Machine-learning estimates, not calculations

formula	space group	case	functional	result
HfO2	Pca21	nearest-neighbour configuration of the Lu_Hf substitutional defect and one Lu atom in place of a host Hf atom	ML-estimated HSE06	complex binding energy for total charge -2 -0.15 eV
HfZrO4	Pc	Al atom occupying a Zr site paired with a Se_O substitution, an ordered alloy	surrogate HSE06	charge-neutral pair binding energy 1.9 eV
α-Al2O3	-	1NN complex of the Zn_Al substitutional defect with Ni at an interstitial site	estimated HSE06	fixed-charge binding energy (q = +1) 1.28 eV
C	Fd-3m	complex of cobalt at a carbon site and a beryllium atom at an interstitial site	surrogate HSE06	pair binding energy at total charge +1 1.45 eV
c-In2O3	-	interstitial Li next to interstitial O	ML-HSE06	binding energy in the neutral charge state 0.45 eV
4H-SiC	-	P_C-S_Si pair	estimated HSE06	binding energy (positive if they attract) (P_C(+1) + S_Si(0) + e⁻ → P_C–S_Si(0)) 1.12 eV
silicon	-	vacancy of Si next to interstitial N	estimated HSE06	Fermi-level-dependent binding energy at the valence band's top 2.38 eV
InGaZnO4	P2/m	Hf on Ga's site next to interstitial F, an ordered alloy	surrogate HSE06	binding energy, neutral complex from neutral partners 2.86 eV